Estimates for ideal, clean interfaces

estimated r²SCAN+rVV10 predicts that Ti(10-11) on top of Ti2AlN(0001) has an interfacial work of separation of 4.6 J/m^2. estimated r²SCAN+rVV10 gives RuP2(010) on top of Ag2SO4(001) an interfacial work of separation of 1.52 J/m^2. estimated r²SCAN+rVV10 gives Dy(0001) on top of NbP(101) an interfacial work of separation of 3.96 J/m^2. estimated r²SCAN+rVV10 gives ZrTe(10-10) on top of Pd(111) an interfacial work of separation of 2.04 J/m^2. estimated r²SCAN+rVV10 predicts that an Au(111)/NaF(110) (rock salt type) stack (remark: this method failed a lab check: a work of adhesion's change between two substrates) has an interfacial work of separation of 0.5 J/m^2. estimated r²SCAN+rVV10 gives V3Si(111) on top of In(101) an interfacial work of separation of 2.81 J/m^2. estimated r²SCAN+rVV10 gives LaOCl(001) on top of ZnSnP2(100) an interfacial work of separation of 0.35 J/m^2. estimated r²SCAN+rVV10 gives MoSi2(110) on top of ZnGeO3(0001) (remark: this method failed a lab check: work of separation) an interfacial work of separation of 1.16 J/m^2. estimated r²SCAN+rVV10 gives P-31m Ta2N(10-10) on Fd-3m LaNi2(100) an interfacial work of separation of 3.58 J/m^2. estimated r²SCAN+rVV10 predicts that Pm-3m ThRh3(111) on Pm-3m LaCd(111) has an interfacial work of separation of 3.21 J/m^2. estimated r²SCAN+rVV10 gives Ta(110) on top of Ru(0001) an interfacial work of separation of 5.72 J/m^2. estimated r²SCAN+rVV10 predicts that Pa(110) on top of HfIr3(111) has an interfacial work of separation of 5.35 J/m^2. estimated r²SCAN+rVV10 predicts that Tb(10-10) on top of MoN(10-10) has an interfacial work of separation of 3.69 J/m^2. estimated r²SCAN+rVV10 predicts that TiN(100) on top of BaMg2P2(10-11) (remark: this method failed a lab check: work of separation) has an interfacial work of separation of 0.69 J/m^2. estimated r²SCAN+rVV10 predicts that C2/m TaSb2(10-1) on Fm-3m HfC(100) has an interfacial work of separation of 0.89 J/m^2. estimated r²SCAN+rVV10 gives YGa2(0001) on top of CaGa4O7(110) (remark: this method failed a lab check: work of separation) an interfacial work of separation of 2.67 J/m^2. estimated r²SCAN+rVV10 gives AuZn(110) on top of Mg(0001) an interfacial work of separation of 2.09 J/m^2. estimated r²SCAN+rVV10 gives Sn(110) on top of HfSiO4(110) (remark: this method failed a lab check: work of separation) an interfacial work of separation of 0.43 J/m^2. estimated r²SCAN+rVV10 gives Pm-3m YZn(111) on C2/m SrBi2O4(100) (remark: this method failed a lab check: work of separation) an interfacial work of separation of 1.31 J/m^2. estimated r²SCAN+rVV10 gives PtSi(100) on top of SrAl4O7(100) (remark: this method failed a lab check: work of separation) an interfacial work of separation of 0.93 J/m^2. estimated r²SCAN+rVV10 gives P-6m2 TaN(11-20) on I4/mmm ZrH2(101) an interfacial work of separation of 3.27 J/m^2. estimated r²SCAN+rVV10 gives TiC(100) on top of Pd3Te2(010) an interfacial work of separation of 1.73 J/m^2. estimated r²SCAN+rVV10 predicts that Bi2SiO5(110) on top of Na2O(110) has an interfacial work of separation of 1.85 J/m^2. estimated r²SCAN+rVV10 gives NdB3O6(10-1) on top of orthorhombic CsPbBr3(010) an interfacial work of separation of 0.54 J/m^2. estimated r²SCAN+rVV10 gives TaSi2(0001) on top of monoclinic MoO2(10-1) an interfacial work of separation of 2.35 J/m^2. estimated r²SCAN+rVV10 gives Fm-3m Au(111) on Fd-3m HfW2(111) an interfacial work of separation of 4.36 J/m^2. estimated r²SCAN+rVV10 gives a Pt3Sn(111)/TiSi2(010) (C54 structure) stack (remark: this method has passed no lab check, and failed one on pairs that react) an interfacial work of separation of 3.57 J/m^2. estimated r²SCAN+rVV10 gives a Ce(111)/CaWO4(001) (scheelite type) stack (remark: this method failed a lab check: a work of adhesion's change between two substrates) an interfacial work of separation of 1.33 J/m^2. estimated r²SCAN+rVV10 gives Cmce Ga(001) on Fm-3m BaS(100) (remark: this method failed a lab check: work of separation) an interfacial work of separation of 0.63 J/m^2. estimated r²SCAN+rVV10 gives Pm-3m ErMg(100) on P63mc GaN(10-10) (remark: this method failed a lab check: work of separation) an interfacial work of separation of 3.03 J/m^2. estimated r²SCAN+rVV10 gives P-3m1 SiTe2(0001) on F-43m BP(111)B (remark: this method failed a lab check: work of separation) an interfacial work of separation of 0.68 J/m^2. estimated r²SCAN+rVV10 gives cubic SrZrO3(100) on top of AuI(001) an interfacial work of separation of 0.42 J/m^2.